Estimates for ideal, clean interfaces

Q: What does surrogate r²SCAN+rVV10 give for P63/mmc Ti(10-10) on P4/nmm BiOCl(001) (remark: this method failed a lab check: work of separation)?
A: The work of separation W_sep is 1.76 J/m².

Q: What does surrogate r²SCAN+rVV10 give for P42/mnm Ti2N(110) on C2/m ZnV2O6(10-1) (remark: this method failed a lab check: work of separation)?
A: The work of separation W_sep is 4.44 J/m².

Task: estimate the surrogate r²SCAN+rVV10 result for hexagonal Sc5Ge3(10-10) on orthorhombic InI(010) (remark: this method failed a lab check: work of separation).
Answer: work of separation W_sep 1.23 J/m²

Task: estimate the surrogate r²SCAN+rVV10 result for Fm-3m RbH(110) on I-42m Cu2HgSiTe4(001).
Answer: work of separation W_sep 0.89 J/m²

Q: What does surrogate r²SCAN+rVV10 give for hexagonal Ta2AlC(0001) on hexagonal Tm(0001)?
A: The work of separation W_sep is 3.8 J/m².

Q: What does surrogate r²SCAN+rVV10 give for trigonal ZrTe2(0001) on orthorhombic RuAl2(001) (remark: this method failed a lab check: work of separation)?
A: The work of separation W_sep is 0.8 J/m².

Q: What does surrogate r²SCAN+rVV10 give for orthorhombic Ba2ZnBi2(010) on cubic Cs2SnCl6(110)?
A: The work of separation W_sep is 0.66 J/m².

Task: estimate the surrogate r²SCAN+rVV10 result for monoclinic Co2Al9(001) on cubic PbS(100) (remark: this method failed a lab check: work of separation).
Answer: work of separation W_sep 1.18 J/m²

Task: estimate the surrogate r²SCAN+rVV10 result for Sr-terminated SrSnO3(010) covered by Rh(111) (remark: this method failed a lab check: a work of adhesion's change between two substrates).
Answer: work of separation W_sep 1.1 J/m²

Task: estimate the surrogate r²SCAN+rVV10 result for Cmc21 ZrGeTe4(010) on F-43m ZnSe(110).
Answer: work of separation W_sep 0.28 J/m²

Task: estimate the surrogate r²SCAN+rVV10 result for cubic HfIr3(100) on cubic Mo(100).
Answer: work of separation W_sep 5.79 J/m²

Q: What does surrogate r²SCAN+rVV10 give for C2/m Sr2Ru3O10(100) on Fm-3m Al(110)?
A: The work of separation W_sep is 2.68 J/m².

Q: What does surrogate r²SCAN+rVV10 give for β-gallia-structured Ga2O3(010) covered by Nb(110) (remark: this method failed a lab check: a work of adhesion's change between two substrates)?
A: The work of separation W_sep is 3.37 J/m².

Task: estimate the surrogate r²SCAN+rVV10 result for cubic NdB6(111) on cubic Xe(100) (remark: this method failed a lab check: work of separation).
Answer: work of separation W_sep 0.2 J/m²

Task: estimate the surrogate r²SCAN+rVV10 result for cubic AcH2(111) on trigonal PdTe2(0001).
Answer: work of separation W_sep 1.97 J/m²

Task: estimate the surrogate r²SCAN+rVV10 result for orthorhombic HfGe2(021) on cubic AlAs(110) (remark: this method failed a lab check: work of separation).
Answer: work of separation W_sep 0.91 J/m²

Task: estimate the surrogate r²SCAN+rVV10 result for tetragonal Sn(100) on cubic ZrIr3(111).
Answer: work of separation W_sep 2.93 J/m²

Task: estimate the surrogate r²SCAN+rVV10 result for Pm-3n Nb3Ge(100) on Pm-3n V3Sb(111).
Answer: work of separation W_sep 4.45 J/m²

Q: What does surrogate r²SCAN+rVV10 give for Fd-3m LaMg2(100) on R-3m NaLuS2(10-14) (remark: this method failed a lab check: work of separation)?
A: The work of separation W_sep is 0.74 J/m².

Q: What does surrogate r²SCAN+rVV10 give for P63/mmc PtSn(10-11) on P42/mnm SnO2(110) (remark: this method failed a lab check: work of separation)?
A: The work of separation W_sep is 1.56 J/m².

Task: estimate the surrogate r²SCAN+rVV10 result for Fm-3m Pt(110) on Pm-3m HoTl(110).
Answer: work of separation W_sep 4.67 J/m²

Q: What does surrogate r²SCAN+rVV10 give for monoclinic Ni3Sn4(100) on tetragonal SmSF(001) (remark: this method failed a lab check: work of separation)?
A: The work of separation W_sep is 1.45 J/m².

Q: What does surrogate r²SCAN+rVV10 give for TiSi2(001) (Cmcm) on hexagonal CdBr2(0001) (remark: this method failed a lab check: work of separation)?
A: The work of separation W_sep is 0.3 J/m².

Q: What does surrogate r²SCAN+rVV10 give for hexagonal SrPd5(0001) on TiSi2(001) (Fddd)?
A: The work of separation W_sep is 4.28 J/m².